# Neural-network predictions for known or invented materials (not calculations)

We ran ML-HSE06 with spin-orbit coupling where it matters, over all directions on SrZn2O3 (Immm) and found that its mean electron mass is 0.3 electron masses.

When C11H19AsSe (P21) is calculated with ML-r²SCAN+rVV10, the mean electron mass is 3 electron masses.

When LaVCo$_{2}$Sb$_{2}$ (Pmn2$_{1}$) is calculated with ML-r²SCAN, the mean electron mass is 2.0 electron masses.

When KAu(NO$_{3}$)$_{4}$ (P2$_{1}$/c) is calculated with ML-r²SCAN, the mean electron mass is 21 electron masses.

When Cu$_{2}$ZrO$_{3}$ (Cm) is calculated with ML-r²SCAN, the mean electron mass is 0.9 electron masses.

We ran ML-r²SCAN+U on ZnAgCrF$_{6}$ (C2/m) and found that its mean electron mass is 1.6 electron masses.

We ran ML-r²SCAN+rVV10 on hexagonal Hg3Rb2KN3Cl6O9 (No. 194) and found that its mean electron mass is 1.1 electron masses.

We ran ML-r²SCAN+rVV10 on K$_{2}$AcTiTe$_{4}$ (P2/m) and found that its mean electron mass is 3 electron masses.

We ran ML-r²SCAN on RbAg$_{3}$(NO$_{3}$)$_{4}$ (R32) and found that its mean electron mass is 1.8 electron masses.

We ran ML-r²SCAN+rVV10 on Mg$_{3}$In$_{4}$TeO$_{8}$ (P$\bar{1}$) and found that its mean electron mass is 0.26 electron masses.

We ran ML-r²SCAN on Cs2PuS3 (P21/m) and found that its mean electron mass is 12 electron masses.

We ran ML-r²SCAN+U+rVV10 on Cs$_{2}$MoTeBr$_{5}$ (I4mm) and found that its mean electron mass is 1.3 electron masses.

When Ba$_{2}$ZrO$_{4}$ (Pbam) is calculated with ML-r²SCAN, the mean electron mass is 0.7 electron masses.

When Ca$_{2}$Sn$_{2}$IrF$_{15}$ (P$\bar{1}$) is calculated with ML-r²SCAN, the mean electron mass is 1.1 electron masses.

We ran ML-r²SCAN on Ca$_{2}$Pr$_{3}$PaN$_{6}$ (C2/m) and found that its mean electron mass is 0.4 electron masses.

We ran ML-r²SCAN+rVV10 on LiZn$_{6}$AlO$_{8}$ (Pmn2$_{1}$) and found that its mean electron mass is 0.3 electron masses.

When CsHClF$_{7}$ (P$\bar{1}$) is calculated with ML-r²SCAN, the mean electron mass is 14 electron masses.

We ran ML-r²SCAN on CdBi$_{2}$O(PO$_{4}$)$_{2}$ (Pnma) and found that its mean electron mass is 1.1 electron masses.

When Ba2CuH4Cl (Ama2) is calculated with ML-HSE06 with spin-orbit coupling where it matters, over all directions, the mean electron mass is 0.8 electron masses.

When Be$_{5}$SeTe$_{4}$ (R3m) is calculated with ML-HSE06 with spin-orbit coupling where it matters, over all directions, the mean electron mass is 0.4 electron masses.

We ran ML-r²SCAN on Y6O5F8 (P1) and found that its mean electron mass is 1.5 electron masses.

We ran ML-r²SCAN+rVV10 on CsLaSnO$_{4}$ (P2$_{1}$/m) and found that its mean electron mass is 0.5 electron masses.

When KHgPO$_{4}$ (C2) is calculated with ML-r²SCAN, the mean electron mass is 0.7 electron masses.

When rhombohedral erbium oxyfluoride is calculated with ML-r²SCAN, the mean electron mass is 1.5 electron masses.